Approximate values from a learned model for real and hypothetical materials (not first-principles results):

With ML-r²SCAN, we obtain for the (001) surface of GeS2 (I-42d) (from the bulk band edges) an E_vac − E_VBM of 6.9 eV. Calculations on the (21-31) surface of CaBi2SnO6 (R3) (from the bulk band edges) with ML-HSE06 yield an E_vac − E_VBM of 6.3 eV. With ML-r²SCAN, we obtain for the (110) surface of LiBiO2 (I-42d) (from the bulk band edges) an E_vac − E_VBM of 5.1 eV. Calculations on the (101) surface of PrTeBr (P4/nmm) (from the bulk band edges) with ML-r2SCAN+rVV10 (remark: 4f levels left out) yield an E_vac − E_VBM of 5.7 eV. With ML-HSE06, we obtain for the (001) surface of BaLaBiO4 (Fddd) (from the bulk band edges) an E_vac − E_VBM of 4.1 eV. Calculations on the (011) surface of Ga2GeSe4 (Cccm) (from the bulk band edges) with ML-HSE06 yield an E_vac − E_VBM of 6.1 eV. With ML-r²SCAN, we obtain for the (001) surface of BaGa2V3O8 (C2/m) (from the bulk band edges) an E_vac − E_VBM of 2.8 eV. With ML-r2SCAN+U, we obtain for the (110) surface of NiPa2O6 (P4_2/mnm) (from the bulk band edges) an E_vac − E_VBM of 7.1 eV. Calculations on the (103) surface of Sr2HfTe4 (I4/mmm) (from the bulk band edges) with ML-r2SCAN+rVV10 yield an E_vac − E_VBM of 5.0 eV. With ML-r2SCAN+rVV10, we obtain for the (110) surface of Cd2TeSe (I-42d) (from the bulk band edges) an E_vac − E_VBM of 5.7 eV. Calculations on the (10-1) surface of Mg5P2WN8 (P2_1/c) (from the bulk band edges) with ML-r²SCAN yield an E_vac − E_VBM of 3.2 eV. Calculations on the (010) surface of BaAl2O4 (P21/c) (from the bulk band edges) with ML-r²SCAN yield an E_vac − E_VBM of 6.2 eV.